Surrogate-model predictions for real and hypothetical materials.

ML-r2SCAN, quasi-harmonic to first order run on Be6Ge2TiO12 (space group P-1) finished: average linear CTE at 300 K (r2SCAN) = 2.9 ppm/°C
ML-r2SCAN, quasi-harmonic to first order run on MnLi4 (space group Pmm2) finished: average linear CTE at 300 K (r2SCAN) = 31.5 ppm/°C
ML-DFT-r2SCAN run on RuAs (space group P-6m2) finished: direction-averaged coefficient of linear thermal expansion (CLTE) at 300 K = 7.9 ppm/°C
ML-DFT-r2SCAN run on BaAu2NbS4 (space group I4/mmm) finished: direction-averaged coefficient of linear thermal expansion (CLTE) at 300 K = 15.0 ppm/°C
ML-r2SCAN, quasi-harmonic to first order run on LiAuAl (space group F-43m) finished: average linear CTE at 300 K (r2SCAN) = 17.8 ppm/°C
ML-DFT-r2SCAN run on MgGa (space group Pnma) finished: direction-averaged coefficient of linear thermal expansion (CLTE) at 300 K = 20.3 ppm/°C
ML-DFT-r2SCAN run on La5Cd7InAg5Ir (space group Imm2) finished: direction-averaged coefficient of linear thermal expansion (CLTE) at 300 K = 15.7 ppm/°C
ML-r2SCAN, quasi-harmonic to first order run on Hf3H8 (space group R-3m) finished: average linear CTE at 300 K (r2SCAN) = 10.3 ppm/°C